Task: estimate the ML-HSE06 + SOC result for the Al0.375Ga0.625P0.5Sb0.5–In0.8125Ga0.1875As0.1875P0.8125 heterointerface grown on InP(001) (remark: this method failed a lab check).
Answer: CBO (In0.8125Ga0.1875As0.1875P0.8125 relative to Al0.375Ga0.625P0.5Sb0.5) -0.52 eV

Q: What does ML-HSE06 + SOC give for the In0.5Ga0.5As0.25P0.75–Si0.09375Ge0.78125Sn0.125 heterointerface grown on Ge(001) (remark: this method failed a lab check)?
A: The CBO (Si0.09375Ge0.78125Sn0.125 relative to In0.5Ga0.5As0.25P0.75) is -0.08 eV.

Task: estimate the ML-HSE06 + SOC result for the In0.3125Al0.6875As0.5625Sb0.4375–Al0.5625Ga0.4375P0.8125Sb0.1875 heterointerface grown on GaSb(001) (remark: this method failed a lab check).
Answer: CBO (Al0.5625Ga0.4375P0.8125Sb0.1875 relative to In0.3125Al0.6875As0.5625Sb0.4375) -0.49 eV

Task: estimate the ML-HSE06 + SOC result for the In0.0625Al0.9375As0.4375P0.5625–AlP0.3125As0.6875 heterointerface grown on GaAs(001) (remark: this method failed a lab check).
Answer: CBO (AlAs0.6875P0.3125 relative to In0.0625Al0.9375As0.4375P0.5625) 0.05 eV

Q: What does ML-HSE06 + SOC give for the Ga0.9375Al0.0625As–AlP0.125As0.875 heterointerface grown on InP(001) (remark: this method failed a lab check)?
A: The CBO (AlAs0.875P0.125 relative to Al0.0625Ga0.9375As) is 0.26 eV.

Q: What does ML-HSE06 + SOC give for the Mg0.75Zn0.25Se–In0.25Ga0.75As0.5625Sb0.4375 heterointerface grown on InP(001) (remark: this method failed a lab check)?
A: The CBO (In0.25Ga0.75As0.5625Sb0.4375 relative to Zn0.25Mg0.75Se) is -0.55 eV.

Q: What does ML-HSE06 + SOC give for the Ga0.125In0.875As–In0.6875Ga0.3125As0.125Sb0.875 heterointerface grown on GaAs(001) (remark: this method failed a lab check)?
A: The CBO (In0.6875Ga0.3125As0.125Sb0.875 relative to In0.875Ga0.125As) is 0.34 eV.

Task: estimate the ML-HSE06 + SOC result for In0.125Ga0.875As0.25Sb0.75/In0.875Ga0.125As0.8125Sb0.1875 on GaSb(001) (remark: this method failed a lab check).
Answer: CBO (In0.875Ga0.125As0.8125Sb0.1875 relative to In0.125Ga0.875As0.25Sb0.75) -0.51 eV

Q: What does ML-HSE06 + SOC give for the Hg0.4375Zn0.25Cd0.3125Te–Cd0.75Mg0.25Se0.0625S0.9375 heterointerface grown on Hg0.6875Zn0.3125Te(001) (remark: this method failed a lab check)?
A: The CBO (Cd0.75Mg0.25Se0.0625S0.9375 relative to Hg0.4375Zn0.25Cd0.3125Te) is 0.08 eV.

Q: What does ML-HSE06 + SOC give for the Ga0.375Al0.625As–Ga0.5Al0.5As heterointerface grown on InP(001) (remark: this method failed a lab check)?
A: The CBO (Al0.5Ga0.5As relative to Al0.625Ga0.375As) is -0.02 eV.

Q: What does ML-HSE06 + SOC give for the Al0.625In0.375As–CdS heterointerface grown on Si0.03125Ge0.96875(001) (remark: this method failed a lab check)?
A: The CBO (CdS relative to In0.375Al0.625As) is -0.92 eV.

Q: What does ML-HSE06 + SOC give for the MgS0.25Se0.6875Te0.0625–Ga0.625In0.375As heterointerface grown on GaAs0.5P0.5(001) (remark: this method failed a lab check)?
A: The CBO (In0.375Ga0.625As relative to MgS0.25Se0.6875Te0.0625) is -0.53 eV.

Task: estimate the ML-HSE06 + SOC result for the Ga0.0625Al0.9375Sb–InAs heterointerface grown on GaSb(110) (remark: this method failed a lab check).
Answer: CBO (InAs relative to Al0.9375Ga0.0625Sb) -1.42 eV

Q: What does ML-HSE06 + SOC give for Ge0.875Sn0.125/Ge0.96875Sn0.03125 on Ge(001) (remark: this method failed a lab check)?
A: The CBO (Ge0.96875Sn0.03125 relative to Ge0.875Sn0.125) is 0.05 eV.

Task: estimate the ML-HSE06 + SOC result for the Ga0.75Al0.25Sb–In0.125Ga0.875As0.3125Sb0.6875 heterointerface grown on GaSb(001) (remark: this method failed a lab check).
Answer: CBO (In0.125Ga0.875As0.3125Sb0.6875 relative to Al0.25Ga0.75Sb) -0.57 eV

Task: estimate the ML-HSE06 + SOC result for In0.1875Al0.125Ga0.6875N/In0.25Al0.75N on Al0.9375Ga0.0625N(0001) (remark: this method failed a lab check).
Answer: CBO (In0.25Al0.75N relative to In0.1875Al0.125Ga0.6875N) 0.40 eV

Q: What does ML-HSE06 + SOC give for the AlAs0.25P0.3125Sb0.4375–Sn0.0625Ge0.9375 heterointerface grown on InAs(001) (remark: this method failed a lab check)?
A: The CBO (Ge0.9375Sn0.0625 relative to AlAs0.25P0.3125Sb0.4375) is -0.60 eV.

Task: estimate the ML-HSE06 + SOC result for InAs/In0.4375Al0.5625As0.5625P0.4375 on InP(001) (remark: this method failed a lab check).
Answer: CBO (In0.4375Al0.5625As0.5625P0.4375 relative to InAs) 0.94 eV

Task: estimate the ML-HSE06 + SOC result for the InAs–Ga0.625In0.375As heterointerface grown on InP(001) (remark: this method failed a lab check).
Answer: CBO (In0.375Ga0.625As relative to InAs) 0.18 eV

Q: What does ML-HSE06 + SOC give for GaAs0.4375Sb0.5625/HgSe on Si(001) (remark: this method failed a lab check)?
A: The CBO (HgSe relative to GaAs0.4375Sb0.5625) is -1.12 eV.

Task: estimate the ML-HSE06 + SOC result for the Ga0.4375In0.5625P–AlAs heterointerface grown on InAs(001) (remark: this method failed a lab check).
Answer: CBO (AlAs relative to In0.5625Ga0.4375P) 0.28 eV

Task: estimate the ML-HSE06 + SOC result for the Cd0.375Zn0.625Se–Zn0.4375Cd0.1875Mg0.375S0.375Se0.625 heterointerface grown on Zn0.875Cd0.125Se(001) (remark: this method failed a lab check).
Answer: CBO (Zn0.4375Cd0.1875Mg0.375S0.375Se0.625 relative to Zn0.625Cd0.375Se) 0.36 eV

Q: What does ML-HSE06 + SOC give for the Ge–Ge0.6875Si0.3125 heterointerface grown on InP(001) (remark: this method failed a lab check)?
A: The CBO (Si0.3125Ge0.6875 relative to Ge) is 0.00 eV.

Task: estimate the ML-HSE06 + SOC result for In0.4375Al0.5625Sb/In0.5625Al0.4375As on GaSb(001) (remark: this method failed a lab check).
Answer: CBO (In0.5625Al0.4375As relative to In0.4375Al0.5625Sb) -0.82 eV

Task: estimate the ML-HSE06 + SOC result for the Mg0.75Cd0.25Se–Al0.3125Ga0.6875As0.5Sb0.5 heterointerface grown on GaAs(001) (remark: this method failed a lab check).
Answer: CBO (Al0.3125Ga0.6875As0.5Sb0.5 relative to Cd0.25Mg0.75Se) 0.28 eV

Q: What does ML-HSE06 + SOC give for the AlSb0.3125As0.6875–In0.25Al0.75As0.6875Sb0.3125 heterointerface grown on InP(001) (remark: this method failed a lab check)?
A: The CBO (In0.25Al0.75As0.6875Sb0.3125 relative to AlAs0.6875Sb0.3125) is 0.17 eV.

Task: estimate the ML-HSE06 + SOC result for the Cd0.9375Hg0.0625S–GaAs heterointerface grown on InP(001) (remark: this method failed a lab check).
Answer: CBO (GaAs relative to Hg0.0625Cd0.9375S) 0.25 eV

Task: estimate the ML-HSE06 + SOC result for the CdTe0.3125Se0.6875–Ge0.96875Si0.03125 heterointerface grown on In0.25Ga0.75As(001) (remark: this method failed a lab check).
Answer: CBO (Si0.03125Ge0.96875 relative to CdSe0.6875Te0.3125) 0.20 eV

Task: estimate the ML-HSE06 + SOC result for the In0.25Ga0.75As0.1875Sb0.8125–AlSb0.5625As0.4375 heterointerface grown on InAs(001) (remark: this method failed a lab check).
Answer: CBO (AlAs0.4375Sb0.5625 relative to In0.25Ga0.75As0.1875Sb0.8125) 0.44 eV

Q: What does ML-HSE06 + SOC give for the GaSb0.125As0.875–In0.1875Ga0.8125As0.875P0.125 heterointerface grown on AlAs0.4375P0.5625(001) (remark: this method failed a lab check)?
A: The CBO (In0.1875Ga0.8125As0.875P0.125 relative to GaAs0.875Sb0.125) is -0.11 eV.

Task: estimate the ML-HSE06 + SOC result for the Al0.5625In0.4375As–InSb0.0625As0.9375 heterointerface grown on Ge(110) (remark: this method failed a lab check).
Answer: CBO (InAs0.9375Sb0.0625 relative to In0.4375Al0.5625As) -0.71 eV

Task: estimate the ML-HSE06 + SOC result for the GaP0.125As0.875–In0.25Al0.6875Ga0.0625As heterointerface grown on GaAs(001) (remark: this method failed a lab check).
Answer: CBO (In0.25Al0.6875Ga0.0625As relative to GaAs0.875P0.125) 0.14 eV